Machine-learning estimates for known or invented materials (not calculations):

Compound  Space group  Method  Result
Cu5Si  Cmmm  ML-r2SCAN  shear modulus G 53 GPa
LiScO$_2$  #141  ML-r2SCAN  static dielectric constant ε$_0$ 24.2